Estimates from a network trained on simulations for known or invented materials (not first-principles results):

| compound | functional | remark | result |
|---|---|---|---|
| a-Ti$_{0.6}$Ga$_{0.4}$O$_{1.8}$/1L MoS$_{2}$ stack | ML-r²SCAN with hybrid band edges | a learned potential made the glass; this method failed a lab check | CBO (Ti$_{0.6}$Ga$_{0.4}$O$_{1.8}$ − MoS$_{2}$) 0.9 eV |
| a-CdHfO$_{3}$/GaN stack | ML-r²SCAN with hybrid band edges | a learned potential made the glass; this method failed a lab check | CBO (CdHfO$_{3}$ − GaN) -0.1 eV |
| a-Ca$_{0.5}$B$_{0.5}$O$_{1.07}$N$_{0.12}$/4H-SiC stack | ML-r²SCAN with hybrid band edges | a learned potential made the glass; this method failed a lab check | CBO (Ca$_{0.5}$B$_{0.5}$O$_{1.07}$N$_{0.12}$ − 4H-SiC) 0.9 eV |
| amorphous Mg0.7Zr0.3O1.3 on GaN | ML-r²SCAN with hybrid band edges | a learned potential made the glass; this method failed a lab check | CBO (Mg$_{0.7}$Zr$_{0.3}$O$_{1.3}$ − GaN) 1.4 eV |
| a-La$_{0.8}$Ta$_{0.2}$O$_{1.7}$/Ge stack | ML-r²SCAN with hybrid band edges | a learned potential made the glass; this method failed a lab check | CBO (La$_{0.8}$Ta$_{0.2}$O$_{1.7}$ − Ge) 2.8 eV |
| a-Hf$_{0.7}$B$_{0.3}$O$_{1.85}$/GaN stack | ML-r²SCAN with hybrid band edges | a learned potential made the glass; this method failed a lab check | CBO (Hf$_{0.7}$B$_{0.3}$O$_{1.85}$ − GaN) 2.4 eV |
| a-Mg$_{0.9}$Ba$_{0.1}$O/GaN stack | ML-r²SCAN with hybrid band edges | a learned potential made the glass; this method failed a lab check | CBO (Mg$_{0.9}$Ba$_{0.1}$O$_{1}$ − GaN) 1.1 eV |
| a-Dy$_{2}$Si$_{2}$S$_{7}$/SiGe$_{3}$ stack | ML-r²SCAN with hybrid band edges | a learned potential made the glass; this method failed a lab check; 4f levels left out | CBO (Dy$_{2}$Si$_{2}$S$_{7}$ − SiGe$_{3}$) 1.9 eV |
| a-Ta$_{0.7}$Dy$_{0.3}$O$_{2.2}$/GaN stack | ML-r²SCAN with hybrid band edges | a learned potential made the glass; this method failed a lab check; 4f levels left out | CBO (Ta$_{0.7}$Dy$_{0.3}$O$_{2.2}$ − GaN) 1.5 eV |
| a-Zn$_{0.9}$Ta$_{0.1}$O$_{0.7}$P$_{0.3}$/GaN stack | ML-r²SCAN with hybrid band edges | a learned potential made the glass; this method failed a lab check | CBO (Zn$_{0.9}$Ta$_{0.1}$O$_{0.7}$P$_{0.3}$ − GaN) 0.1 eV |
| a-Al$_{0.6}$Hf$_{0.4}$O$_{1.7}$/Si stack | ML-r²SCAN with hybrid band edges | a learned potential made the glass; this method failed a lab check | CBO (Al$_{0.6}$Hf$_{0.4}$O$_{1.7}$ − Si) 1.6 eV |
| a-Nd$_{0.7}$Hf$_{0.3}$O$_{1.41}$N$_{0.16}$/GaN stack | ML-r²SCAN with hybrid band edges | a learned potential made the glass; this method failed a lab check; 4f levels left out | CBO (Nd$_{0.7}$Hf$_{0.3}$O$_{1.41}$N$_{0.16}$ − GaN) 1.5 eV |
| a-P$_{0.6}$Nd$_{0.4}$O$_{1.09}$N$_{0.27}$/GaN stack | ML-r²SCAN with hybrid band edges | a learned potential made the glass; this method failed a lab check; 4f levels left out | CBO (P$_{0.6}$Nd$_{0.4}$O$_{1.09}$N$_{0.27}$ − GaN) 2.9 eV |
| a-Pb$_{0.8}$Hf$_{0.2}$O$_{2}$/4H-SiC stack | ML-r²SCAN with hybrid band edges | a learned potential made the glass; this method failed a lab check | CBO (Pb$_{0.8}$Hf$_{0.2}$O$_{2}$ − 4H-SiC) -0.6 eV |
| a-Ge$_{0.6}$Al$_{0.4}$O$_{1.8}$/4H-SiC stack | ML-r²SCAN with hybrid band edges | a learned potential made the glass; this method failed a lab check | CBO (Ge$_{0.6}$Al$_{0.4}$O$_{1.8}$ − 4H-SiC) 0.2 eV |
| a-La$_{0.8}$Sc$_{0.2}$O$_{1.5}$/GaN stack | ML-r²SCAN with hybrid band edges | a learned potential made the glass; this method failed a lab check | CBO (La$_{0.8}$Sc$_{0.2}$O$_{1.5}$ − GaN) 1.7 eV |
| a-Ga$_{0.7}$Al$_{0.3}$O$_{1.5}$/1L WS$_{2}$ stack | ML-r²SCAN with hybrid band edges | a learned potential made the glass; this method failed a lab check | CBO (Ga$_{0.7}$Al$_{0.3}$O$_{1.5}$ − WS$_{2}$) 0.2 eV |
| amorphous Nb0.6Hf0.4O2.3 on InP | ML-r²SCAN with hybrid band edges | a learned potential made the glass; this method failed a lab check | CBO (Nb$_{0.6}$Hf$_{0.4}$O$_{2.3}$ − InP) 1.6 eV |
| a-Ga$_{0.6}$Si$_{0.4}$O$_{1.24}$N$_{0.31}$/4H-SiC stack | ML-r²SCAN with hybrid band edges | a learned potential made the glass; this method failed a lab check | CBO (Ga$_{0.6}$Si$_{0.4}$O$_{1.24}$N$_{0.31}$ − 4H-SiC) 0.1 eV |
| a-PbO$_{2}$/4H-SiC stack | ML-r²SCAN with hybrid band edges | a learned potential made the glass; this method failed a lab check | CBO (PbO$_{2}$ − 4H-SiC) -0.6 eV |
| a-Al$_{2}$Si$_{2}$O$_{7}$/InGaAs$_{2}$ stack | ML-r²SCAN with hybrid band edges | a learned potential made the glass; this method failed a lab check | CBO (Al$_{2}$Si$_{2}$O$_{7}$ − InGaAs$_{2}$) 4.2 eV |
| amorphous Hf0.8Al0.2O1.9 on GaSb | ML-r²SCAN with hybrid band edges | a learned potential made the glass; this method failed a lab check | CBO (Hf$_{0.8}$Al$_{0.2}$O$_{1.9}$ − GaSb) 2.4 eV |
| amorphous Al0.6Ca0.4O1.3 on SiGe | ML-r²SCAN with hybrid band edges | a learned potential made the glass; this method failed a lab check | CBO (Al$_{0.6}$Ca$_{0.4}$O$_{1.3}$ − SiGe) 2.2 eV |
| a-La$_{0.6}$Y$_{0.4}$O$_{1.5}$/Ge stack | ML-r²SCAN with hybrid band edges | a learned potential made the glass; this method failed a lab check | CBO (La$_{0.6}$Y$_{0.4}$O$_{1.5}$ − Ge) 2.7 eV |